* LaYO3 (No. 62), N replacing La: ML-r²SCAN with HSE06 band edges (remark: further charges may be stable) E(-/0) - E_VBM 2.8 eV
* S-As glass (10 at.% As, balance S): ML-r²SCAN+rVV10 (remark: a learned potential made the glass) tensile modulus 11 GPa
* KZr4Tl4Ag3F24 (No. 64): ML-HSE06 estimated band gap 4.8 eV
* NiAl (110)/monolayer h-BN: ML-r²SCAN+rVV10 unrelaxed W_sep 0.3 J/m^2